Neural-network predictions for known or invented materials (not simulated directly):

CaGe/3C-SiC(110) contact by ML-r2SCAN with HSE06 band edges (remark: this method failed a lab check) -> electron barrier 0.60 eV
(TeO$_{2}$)$_{0.64}$(GeO$_{2}$)$_{0.28}$(ZrO$_{2}$)$_{0.08}$ glass by ML-r2SCAN+rVV10 (remark: a learned potential made the glass) -> Young's modulus 51.7 GPa
(HfO$_{2}$)$_{0.711}$(Al$_{2}$O$_{3}$)$_{0.111}$(ZrO$_{2}$)$_{0.178}$ glass by ML-r2SCAN+rVV10 (remark: a learned potential made the glass) -> formation energy -3.63 eV/atom
cubic TmAu(110)/orthorhombic Ag$_{3}$Sn(100) stack by ML-r2SCAN+rVV10 (remark: this method failed a lab check) -> work of separation 2.08 J/m²
As$_{61}$Te$_{39}$ glass (at.%) by ML-r2SCAN+rVV10 (remark: a learned potential made the glass) -> Young's modulus 21.7 GPa
aluminum actinium oxide AlAcO$_{3}$ in P2$_{1}$/m by ML-DFT (r2SCAN) -> mean lattice thermal conductivity with one isotope of each element at 300 K by the Boltzmann equation in r2SCAN 4.4 W/(m K)
scandium magnesium carbide Sc$_{2}$MgC$_{3}$ in P$\bar{3}$m1 by ML-r2SCAN, quasi-harmonic to first order -> mean linear thermal expansion at 300 K by r2SCAN 8.9 10⁻⁶/K
Cu2HgSiS4 in Pmn21, Al on Si's site by ML-hybrid DFT (HSE06) (remark: further charges may be stable) -> transition level above valence band (+1/0) 0.01 eV
F30FeGaLi6Mn10 in P2_1/c, monoclinic by ML-r2SCAN+U (remark: without LO-TO splitting) -> highest zone-center phonon frequency 541 cm⁻¹
(SiO$_{2}$)$_{0.758}$(Y$_{2}$O$_{3}$)$_{0.137}$(Al$_{2}$O$_{3}$)$_{0.106}$ glass by ML-DFT (r2SCAN) (remark: a learned potential made the glass) -> formation energy -3.14 eV/atom
GaSb/Ge$_{0.96875}$Sn$_{0.03125}$ heterojunction, (110) orientation, at the in-plane lattice constant of Sn by ML-HSE06+SOC (remark: this method failed a lab check) -> electron barrier from the first layer into the second -0.94 eV
amorphous Si68Ta22Al10 oxynitride with 37% N by ML-r2SCAN+rVV10 (remark: a learned potential made the glass) -> density 4.26 g/cm³
La3(TeO6)(BO3) in P1 by ML-DFT (r2SCAN) -> static dielectric constant 14.4
silver bismuth sulphide (AgBiS$_{2}$) in R$\bar{3}$ by ML-DFT (r2SCAN) -> electronic permittivity 13.2
CdSn2As2 in R-3m, (01-18) surface by ML-RPBE -> work function 4.13 eV
dihafnium sulfide (Hf$_{2}$S) in P4/nmm by ML-r2SCAN+rVV10 -> formation energy -1.11 eV per atom
PrNiSb in P63/mmc, neutral Pr vacancy, Pr-rich by ML-DFT (r2SCAN) -> formation energy 3.79 eV
lanthanum copper manganese oxide La$_{2}$CuMnO$_{6}$ in C2/c, (111) face, from the bulk band edges by ML-r2SCAN+U -> ionization potential 5.55 eV
Y2Tb2InLa in P3m1 by ML-r2SCAN+rVV10 -> shear modulus 28.1 GPa
Fe$_{56}$Al$_{6}$H$_{38}$ glass (at.%, density 2.176 g/cm³) by ML-r2SCAN+rVV10 (remark: a learned potential made the glass) -> formation energy 0.16 eV/atom
Ccce AuSn4(001) on R-3m BaGeF6(11-20) by ML-r2SCAN+rVV10 (remark: this method failed a lab check) -> work of separation 0.24 J/m²
ZnNi$_{4}$SnPt$_{16}$ intermetallic in F$\bar{4}$3m by ML-DFT (r2SCAN) -> shear modulus 73 GPa
mercury zinc sulfide HgZnS$_{2}$ in Pna2$_{1}$ by ML-r2SCAN+rVV10 -> shear modulus 22.3 GPa
Ca$_{0.5}$Pb$_{0.5}$HfO$_{3}$/SrZr$_{0.75}$Hf$_{0.25}$O$_{3}$ heterojunction, (001) orientation, at the in-plane lattice constant of SrTiO$_{3}$ by an ML model of a dielectric-dependent hybrid+SOC (remark: this method failed a lab check) -> electron barrier from the first layer into the second 0.09 eV